# Learned estimates of DFT results for possibly hypothetical materials (not simulated directly)

[ML-r²SCAN] CuIn2Au4Zn (R-3m): elastic constant (C44) = 10.0 GPa
[ML-r²SCAN] ScPdSb (F-43m): elastic constant (C44) = 55.8 GPa
[ML-r²SCAN] Pd7BiSi2 (R3m): elastic constant (C44) = 37.3 GPa
[ML-r²SCAN] RbPbB5O9 (P21/c): elastic constant (C44) = 21.7 GPa
[ML-r²SCAN] La15Zn6Ga4Ni35 (P3m1): elastic constant (C44) = 30.6 GPa
[ML-r²SCAN] ScMg5Al6 (Immm): elastic constant (C44) = 40.8 GPa
[ML-r²SCAN] GdSi2Ir6Pd5 (I4/mmm): elastic constant (C44) = 88.2 GPa
[ML-r²SCAN+rVV10] C7H11MnP5O7 (P-1): elastic constant (C44) = 9.9 GPa
[ML-r²SCAN] CaMnHf2Se6 (P212121): elastic constant (C44) = 25.5 GPa
[ML-r²SCAN] Ta4Al2CrMo8W3 (R3m): elastic constant (C44) = 104.1 GPa
[ML-r²SCAN+U] Se2FeCrO6 (R3): elastic constant (C44) = 36.4 GPa
[ML-r²SCAN] GeP2 (germanium diphosphide) (Pa-3): elastic constant (C44) = 60.7 GPa